{"formula": "MgZr5In6 intermetallic", "sg": "C2/m", "xc": "ML-r²SCAN", "shear modulus [GPa]": 52}
{"formula": "non-crystalline 67Al2O3–33Bi2O3 (mol%)", "xc": "ML-r2SCAN+rVV10", "remark": "a learned potential made the glass", "Young's modulus [GPa]": 95}